Machine-learning estimates for possibly hypothetical materials (not simulated directly):

crystal  symmetry  case  method  remark  result
HgZn4Te5  I-4  -  ML-r²SCAN  -  ε∞ (r2SCAN) 9
ordered Sr0.5Ca0.5P  P-62m  Te-for-P substitution  ML-r2SCAN+rVV10 with HSE06 band edges  further charges may be stable  (0/+) CTL above the VBM 0.3 eV
Nb5Te8  P2/m  -  ML-r2SCAN+rVV10  -  unscreened plasma frequency 1.6 eV
SrBeIn2Si2O8  P4122  -  ML-r²SCAN  -  electron effective mass 1.0 m_0
(10-14)-oriented Sr3TbAl2As4 surface  R-3m  -  ML-r²SCAN  -  work function φ 3.0 eV
C10H12S4  P-1  -  ML-r2SCAN and r2SCAN+rVV10  -  static dielectric constant ε0 4.0
LaRh(111) contact on BaWO4(001)  -  -  ML-r2SCAN+rVV10 with HSE06 band edges  this method failed a lab check  Schottky barrier height for electrons 1.1 eV
β-Al1.25In0.25Ga0.5O3/β-AlxIn1−xGaO3 (x = 0.75) heterojunction on β-Al0.5In0.25Ga1.25O3(001)  -  -  an ML model of a dielectric-dependent hybrid+SOC  this method failed a lab check  valence band step from β-Al0.75In0.25GaO3 to β-Al1.25In0.25Ga0.5O3 -0.2 eV